These notes report only estimates from a machine-learned model of what the named methods would give, not calculations or measurements. Some random noise has been added.

The ML-estimated r2SCAN+rVV10 value of the impurity-modified work of separation for Co(0001)/VB(111) (CrB structure) with N at 0.43 monolayer coverage between film and substrate (remark: this method has passed no lab check, and failed one on pairs that react) is 3.1 J/m2.
Q: What is the ML-estimated HSE06 overall cluster binding energy (all species neutral, positive when more stable than the fully separated parts) for a single TeAlV defect in silicon? A: 4.5 eV.
For a system consisting of the 1NN complex of the vanadium adatom with the Cl_Se substitutional defect in monolayer WSe2, the ML-estimated HSE06 pair binding strength (energy by which the neutral pair lies below its separate neutral constituents) is 2.31 eV.
The predicted film-substrate work of separation (including relaxation, with the impurity remaining on the surface where it is more stable) for Au(111) on WB(112) (α-MoB structure) with a sheet density of 6.9e14 H atoms per cm² between them (remark: this method has passed no lab check, and failed one on pairs that react), using ML-estimated r2SCAN+rVV10, is about 2.0 J/m2.
Note that the ML-estimated HSE06 binding energy (energy released when two neutral defects form a neutral pair) for the nearest-neighbour configuration of interstitial B and the Co-on-Ge substitution in SiGe is about 3.2 eV.
Result for Si occupying one Al site next to a single Au interstitial in α-Al2O3, ML-estimated HSE06 level, pair binding energy (neutral charge states, negative if unbound): about 4.55 eV.
Entry for the nearest-neighbour pair of Hf at an interstitial site and the Zn_B substitutional defect in BN (P63/mmc) (remark: all defects neutral): ML-estimated HSE06 defect-pair binding energy = about 6.1 eV.
The ML-estimated HSE06 neutral-pair binding energy (positive when the pair is more stable than its separate neutral parts) for a defect pair in rutile GeO2 with Sb on the O sublattice next to one Au atom in an interstitial position is 1.0 eV.
The ML-estimated r2SCAN+rVV10 data give the relaxed work of separation (cost per unit area of detaching the film, with the impurity on the more favourable face) for Mo(110) deposited over an amount of Cl equivalent to 0.87 ML on X1 oxyorthosilicate-type La2SiO5(100) (remark: this method failed a lab check: a work of adhesion's change between two substrates) as 0.7 J/m2.
